Crystal  Theory  Remark  n-type SBH [eV]
single-layer zirconium trisulfide in contact with silver (110)  ML-r²SCAN+rVV10 with HSE06 band edges  this method failed a lab check  0.1
monolayer Sb2Te3 on Td-MoTe2  ML-r²SCAN+rVV10 with HSE06 band edges  this method failed a lab check  0.3
single-layer molybdenum ditelluride in contact with platinum ditelluride  ML-r²SCAN+rVV10 with HSE06 band edges  this method failed a lab check  0.6
monolayer Bi2Te3 on W(110)  ML-r²SCAN+rVV10 with HSE06 band edges  this method failed a lab check  -0.6
single-layer platinum disulfide in contact with tantalum nitride (100)  ML-r²SCAN+rVV10 with HSE06 band edges  this method failed a lab check  1.1
single-layer antimonene in contact with molybdenum (110)  ML-r²SCAN+rVV10 with HSE06 band edges  this method failed a lab check  0.8
single-layer α-In2Se3 (tetrahedral indium down) in contact with hafnium nitride (100)  ML-r²SCAN+rVV10 with HSE06 band edges  this method failed a lab check  0.0
single-layer h-BN in contact with silver (100)  ML-r²SCAN+rVV10 with HSE06 band edges  this method failed a lab check  2.5
single-layer antimonene in contact with Nb2CS2  ML-r²SCAN+rVV10 with HSE06 band edges  this method failed a lab check  1.6
single-layer titanium trisulfide in contact with zirconium carbide (100)  ML-r²SCAN+rVV10 with HSE06 band edges  this method failed a lab check  0.2
single-layer antimony telluride in contact with arsenic (0001)  ML-r²SCAN+rVV10 with HSE06 band edges  this method failed a lab check  -0.1
single-layer germanium selenide in contact with Td-MoTe2  ML-r²SCAN+rVV10 with HSE06 band edges  this method failed a lab check  1.5
single-layer phosphorene in contact with titanium (0001)  ML-r²SCAN+rVV10 with HSE06 band edges  this method failed a lab check  0.8
single-layer MoSSe (S side down) in contact with iridium (110)  ML-r²SCAN+rVV10 with HSE06 band edges  this method failed a lab check  0.7
single-layer bismuth oxyiodide in contact with tin (100)  ML-r²SCAN+rVV10 with HSE06 band edges  this method failed a lab check  -0.3
single-layer zirconium nitride chloride in contact with zirconium carbide (100)  ML-r²SCAN+rVV10 with HSE06 band edges  this method failed a lab check  0.1
single-layer gallium selenide in contact with titanium nitride (100)  ML-r²SCAN+rVV10 with HSE06 band edges  this method failed a lab check  0.3
single-layer bismuth oxychloride in contact with zirconium silicon selenide  ML-r²SCAN+rVV10 with HSE06 band edges  this method failed a lab check  0.2
single-layer lead iodide in contact with copper (100)  ML-r²SCAN+rVV10 with HSE06 band edges  this method failed a lab check  -0.2
single-layer MoSSe (Se side down) in contact with zirconium silicon sulfide  ML-r²SCAN+rVV10 with HSE06 band edges  this method failed a lab check  1.2
monolayer α-In2Se3 (tetrahedral In down) on Pb(100)  ML-r²SCAN+rVV10 with HSE06 band edges  this method failed a lab check  0.2
single-layer zirconium nitride chloride in contact with rhodium (111)  ML-r²SCAN+rVV10 with HSE06 band edges  this method failed a lab check  0.3
single-layer MoSSe (S side down) in contact with niobium disulfide  ML-r²SCAN+rVV10 with HSE06 band edges  this method failed a lab check  1.5